Estimated by a model fitted to DFT

zincblende ZnSe (F-43m, no. 216), pair made of a substitutional lithium impurity at the zinc site and a substitutional lithium impurity at the zinc site; estimated HSE06; complex binding energy ((Li_Zn–Li_Zn)′ from Li_Zn′ + Li_Zn′ + h⁺, > 0 is attractive) -0.1 eV
C (Fd-3m), O on C's site next to interstitial Co; ML-HSE06; complex binding energy ((O_C–Co_i)^× from O_C^× + Co_i^×, > 0 is attractive) 3.8 eV